Surrogate-model predictions

{"formula": "hafnon (HfSiO4)", "case": "one Cl atom in place of a host O atom paired with the Ti_Si substitutional defect at nearest-neighbour distance", "xc": "ML-predicted HSE06", "complex binding energy with E_F at mid-gap [eV]": 0.4}
{"formula": "monoclinic HfO2", "sg": "P21/c", "case": "N at a site normally held by O and substitutional Lu on the Hf site side by side", "xc": "surrogate HSE06", "association energy for Lu_Hf(-1) + N_O(+4) → Lu_Hf–N_O(+3) [eV]": 1.2}